# Output of a DFT surrogate for materials that may not exist

According to ML-r2SCAN+rVV10 with HSE06 band edges, P63/mmc Cd(10-11) on R-3m Ba2NF(10-14) (remark: this method failed a lab check) has an electron barrier height of 0.58 eV.

According to ML-r²SCAN, a (0 0 1)-oriented Ba3Cu3Ga surface in Cmcm has a surface formation energy of 0.47 J m-2.

According to ML-HSE06, on the structure from r2SCAN+U+rVV10, Hf2MoO12WZr2 in C2/c has an electronic part of the relative permittivity (εel) of 5.09.

According to ML-HSE06+SOC, the Al0.25Ga0.75As0.9375P0.0625–AlxGa1−xAs (x = 0.875) heterointerface (substrate: GaAs(001)) (remark: this method failed a lab check) has a ΔEv (Al0.25Ga0.75As0.9375P0.0625 relative to Al0.875Ga0.125As) of 0.35 eV.

According to ML-r2SCAN+rVV10 with HSE06 band edges, monolayer MoS2 on Ti3C2Cl2 (remark: this method failed a lab check) has an electron barrier height of 0.47 eV.

According to ML-r²SCAN, Fe4Pd5Pt4 in I4/m has a plasma frequency ωp of 4.30 eV.

At the ML-r2SCAN+rVV10 with HSE06 band edges level, R-3m RbLuO2(10-14) on P21/c As2Se3(010) shows a ΔEv (RbLuO2 relative to As2Se3) of -0.20 eV.

According to ML-r²SCAN, Ca3N4RaZn2 in R-3c has a bulk modulus B of 77 GPa.

At the ML-r²SCAN level, a (1 1 0)-oriented BiO3Sr surface in P4_2/n shows an ionization potential (IP) of 4.27 eV.

According to ML-r2SCAN+U, Pr2MnZrO6 in P21/c (remark: without LO-TO splitting) has a highest phonon wavenumber at q = 0 (without LO–TO splitting) of 652 cm⁻¹.

According to ML-r2SCAN+rVV10, a neutral Te vacancy in ZnIn2TeS3 in P1 (Te-rich) has a ΔEf of 1.88 eV.

At the ML-HSE06+SOC level, the GaAs1−xSbx (x = 0.25)–GaAs1−xPx (x = 0.625) heterointerface (substrate: GaAs(001)) (remark: this method failed a lab check) shows a ΔEc (GaAs0.375P0.625 relative to GaAs0.75Sb0.25) of 0.19 eV.

According to ML-r²SCAN, BeNa2O2 in C2/m (evaluated at temperature T = 300 K) has a κL (isotopically pure) of 3.9 W/m-K.

According to ML-r2SCAN+rVV10, amorphous In62Y28Si10 oxide (remark: a learned potential made the glass) has an energy of formation from the elements of -2.49 eV atom⁻¹.

According to ML-r2SCAN+rVV10, the Nb2C (01−12) (anti-CdI2 type)–W (110) interface (remark: this method failed a lab check) has a work of separation (WoS) of 4.27 J m-2.

According to an ML model of a dielectric-dependent hybrid+SOC, the BaTixGe1−xO3 (x = 0.5)–LaScO3 heterointerface (substrate: BaSnO3(001)) (remark: this method failed a lab check) has a ΔEv (BaTi0.5Ge0.5O3 relative to LaScO3) of 0.24 eV.

At the ML-r²SCAN level, TaPt3 on BP(110) shows an interfacial energy σ of 1.84 J m-2.

According to ML-r²SCAN, S4Se6Sn5 in I-4 has a formation enthalpy of -0.41 eV atom⁻¹.

According to ML-G0W0 with spin-orbit coupling, LiZnAsO4 in I-4 has an estimated E_gap of 6.51 eV.

At the ML-r2SCAN+rVV10 level, Ge8H6O6Ag in P-1 shows an estimated E_gap of 1.78 eV.

According to ML-r2SCAN with HSE06 band edges, V5Si3 on ZnS(110) (remark: this method failed a lab check) has an electron barrier height of 1.24 eV.

At the ML-r²SCAN level, the Pd–Sc antisite pair in Pd4Sc in Pnma (charge: 0) shows a formation energy of a close antisite pair of 1.53 eV.

According to ML-r²SCAN, GaLi2O4Tl in I-42m has a formation enthalpy of -1.72 eV atom⁻¹.

According to ML-r2SCAN+rVV10, ClEuO in P4/nmm has a bulk modulus B of 74 GPa.

At the ML-r2SCAN+D3 level, amorphous Te67Se22As11 (remark: a learned potential made the glass) shows a form. energy of 0.10 eV atom⁻¹.

According to ML-r2SCAN+rVV10 with HSE06 band edges, the ZrO2 (210) (polar orthorhombic hafnia structure)–W (110) interface has an electron barrier height of 1.70 eV.

At the ML-r2SCAN+rVV10 with HSE06 band edges level, I4/mmm La2BiO2(103) on I-4 BAsO4(100) (remark: this method failed a lab check) shows an electron barrier height of 1.21 eV.

According to ML-HSE, Ba3Cu3Ge2In2S8 in C2/m has an estimated E_gap of 0.74 eV.

According to ML-r²SCAN, ZnO (0001) contacted by OsO2 has an interfacial energy σ of 0.89 J m-2.

According to an ML model of the study of adsorption in HSE06+D4 (starting from r2SCAN's structures), a (11-21)-oriented N12P2Th2Zr11 surface in P-6 has an energy change on hydrogen adsorption using the HSE06 hybrid functional with Grimme's D4 dispersion of -1.22 eV.

At the ML-r2SCAN and HSE06 level, Mg2O5P in Pnma shows a total (electronic + ionic) dielectric constant of 6.55.

At the ML-r2SCAN+rVV10 with HSE06 band edges level, H-phase Ti2AlN (0001) on orthorhombic CaZrO3 (010), fit 4 (remark: this method failed a lab check) shows an electron barrier height of 1.06 eV.